At the ML-DFT (r2SCAN) level, amorphous SiO2/HfO2 with a mixed-oxide dipole layer (75% Li, 25% Zr) (remark: a learned potential made the glass; this method failed a lab check; the HfO2 is largely crystalline) shows a shift in threshold voltage of -0.739 V.
At the ML-DFT (r2SCAN) level, amorphous SiO2/HfO2 with a mixed-oxide dipole layer (75% C, 25% Ce) (remark: a learned potential made the glass; this method failed a lab check; the HfO2 is largely crystalline) shows a shift in threshold voltage of -0.655 V.
At the ML-DFT (r2SCAN) level, amorphous SiO2/HfO2 with a mixed-oxide dipole layer (50% Cs, 50% Hg) (remark: a learned potential made the glass; this method failed a lab check; the HfO2 is largely crystalline) shows a shift in threshold voltage of -1.664 V.
At the ML-DFT (r2SCAN) level, amorphous SiO2/HfO2 with a mixed-oxide dipole layer (75% Cs, 25% Lu) (remark: a learned potential made the glass; this method failed a lab check; the HfO2 is largely crystalline) shows a shift in threshold voltage of -1.739 V.
At the ML-DFT (r2SCAN) level, amorphous SiO2/HfO2 with a mixed-oxide dipole layer (50% Ge, 50% Nb) (remark: a learned potential made the glass; this method failed a lab check; the HfO2 is largely crystalline) shows a shift in threshold voltage of -0.155 V.
At the ML-DFT (r2SCAN) level, amorphous SiO2/HfO2 with a mixed-oxide dipole layer (50% Ag, 50% Pr) (remark: a learned potential made the glass; this method failed a lab check; the HfO2 is largely crystalline) shows a shift in threshold voltage of -0.862 V.
According to ML-DFT (r2SCAN), amorphous SiO2/HfO2 with an oxide layer of 50% Ac and 50% Zr (remark: a learned potential made the glass; this method failed a lab check; the HfO2 is largely crystalline) has a shift in threshold voltage of -0.408 V.
At the ML-DFT (r2SCAN) level, amorphous SiO2/HfO2 with a mixed-oxide dipole layer (75% Pr, 25% In) (remark: a learned potential made the glass; this method failed a lab check; the HfO2 is largely crystalline) shows a shift in threshold voltage of -0.521 V.